La0.5Bi0.5InO3/La0.5Bi0.5AlO3 heterostructure, (001) orientation, at the in-plane lattice constant of SrTiO3 | an ML model of a dielectric-dependent hybrid+SOC (remark: this method failed a lab check) | CBO (La0.5Bi0.5AlO3 relative to La0.5Bi0.5InO3): -0.37 eV
BaTiO3/Ba0.5Sr0.5Zr0.5Sn0.5O3 heterostructure, (001) orientation, at the in-plane lattice constant of BaSnO3 | an ML model of a dielectric-dependent hybrid+SOC (remark: this method failed a lab check) | VBO (BaTiO3 relative to Ba0.5Sr0.5Zr0.5Sn0.5O3): 0.91 eV
K0.5Ag0.5Nb0.75Sb0.25O3/La0.5Bi0.5InO3 on LuScO3(001) | an ML model of a dielectric-dependent hybrid+SOC (remark: this method failed a lab check) | CBO (La0.5Bi0.5InO3 relative to K0.5Ag0.5Nb0.75Sb0.25O3): 1.74 eV
BiNiSbO6 in No. 102, temperature: 300 K | ML-r2SCAN+U | monoisotopic lattice thermal conductivity: 15.7 W/mK
cubic Li2Te (111) covered by cubic CoSi2 (111), lattice match 2 | ML-r2SCAN+rVV10 with HSE06 band edges (remark: this method failed a lab check) | n-type Schottky barrier height: 2.11 eV
BaSr7W8N16O8 in Amm2 | ML-rev-vdW-DF2 | estimated band-gap energy: 0.44 eV
Hf (0001)/TiO2 (101) (anatase structure) | ML-r2SCAN+rVV10 with HSE06 band edges | n-type Schottky barrier height: 0.01 eV
Ag3AsSe4 in Pmn21, Cr on As's site | ML-r2SCAN+rVV10 with HSE06 band edges (remark: further charges may be stable) | ε(+/0) − Ev: 0.18 eV
Hf15TaN18 in P63/mmc | ML-DFT (PBEsol) | compression modulus: 268 GPa
non-crystalline H13N34Si53 (ρ = 1.892 g/cm³) | ML-r2SCAN+rVV10 (remark: a learned potential made the glass) | ΔE_form: -0.42 eV/atom
Mn2CoSn in No. 216, interchange of one Mn atom and one Co atom, charge: 0 | ML-r2SCAN meta-GGA | defect formation energy E_form of a closely spaced antisite pair: 0.13 eV
non-crystalline SiO2–Y2O3 (82.4 mol% SiO2, 17.6 mol% Y2O3) | ML-HSE06 hybrid DFT (remark: a learned potential made the glass) | estimated bandgap energy with band tails included: 5.84 eV
AuSbAs2 in No. 122 | ML-r2SCAN meta-GGA | formation energy: 0.12 eV/atom
pyrochlore Bi2Ru2O7 (111) covered by monazite NdPO4 (010) | ML-r2SCAN+rVV10 (remark: this method failed a lab check) | work of separation W_sep: 0.96 J/m^2
Tl3AgRh3O7F7 in No. 47 | ML-r2SCAN+rVV10 (remark: without LO-TO splitting) | highest phonon wavenumber at q = 0 (without LO–TO splitting): 752 cm^-1
Al2ZnSb in No. 11 | ML-r2SCAN meta-GGA | G-modulus: 23.4 GPa